Values estimated by a neural network for known or invented materials:

- a-HfO<sub>2</sub> with a RuTa overlayer, with 7 interfacial O atoms per nm²: ML-r²SCAN (remark: a learned potential made the glass) unrelaxed interfacial separation energy per unit area 2.96 J/m^2
- a-ZrO<sub>2</sub> with a crystalline Ni<sub>3</sub>Tc overlayer: ML-r²SCAN (remark: a learned potential made the glass) unrelaxed interfacial separation energy per unit area 1.92 J/m^2
- a-ZrO<sub>2</sub> with an Ir<sub>3</sub>Si overlayer, with 2 interfacial O atoms per nm²: ML-r²SCAN (remark: a learned potential made the glass) unrelaxed interfacial separation energy per unit area 2.37 J/m^2
- a-Al<sub>2</sub>O<sub>3</sub> with a crystalline Ru<sub>3</sub>Pd overlayer: ML-r²SCAN (remark: a learned potential made the glass) unrelaxed interfacial separation energy per unit area 1.27 J/m^2
- a-HfSiO<sub>4</sub> with a crystalline TiN overlayer: ML-r²SCAN (remark: a learned potential made the glass) unrelaxed interfacial separation energy per unit area 1.07 J/m^2
- a-HfO<sub>2</sub> with a Sb<sub>3</sub>Ta overlayer, with 2 interfacial O atoms per nm²: ML-r²SCAN (remark: a learned potential made the glass) unrelaxed interfacial separation energy per unit area 1.34 J/m^2
- a-Al<sub>2</sub>O<sub>3</sub> with a MoOs overlayer: ML-r²SCAN (remark: a learned potential made the glass) unrelaxed interfacial separation energy per unit area 2.31 J/m^2
- IrNb on amorphous SiO2: ML-r²SCAN (remark: a learned potential made the glass) unrelaxed interfacial separation energy per unit area 1.85 J/m^2
- a-ZrO<sub>2</sub> with a crystalline Ni<sub>3</sub>Ru overlayer: ML-r²SCAN (remark: a learned potential made the glass) unrelaxed interfacial separation energy per unit area 1.61 J/m^2
- a-ZrO<sub>2</sub> with a crystalline Ta<sub>3</sub>MoN<sub>4</sub> overlayer: ML-r²SCAN (remark: a learned potential made the glass) unrelaxed interfacial separation energy per unit area 1.45 J/m^2
- a-SiO<sub>2</sub> with a SbTa overlayer: ML-r²SCAN (remark: a learned potential made the glass) unrelaxed interfacial separation energy per unit area 0.08 J/m^2
- crystalline Mo3Ti on amorphous HfO2: ML-r²SCAN (remark: a learned potential made the glass) unrelaxed interfacial separation energy per unit area 2.92 J/m^2